ML-r²SCAN gives Pr2RuZn4 (space group #129) a bulk modulus of 79 GPa.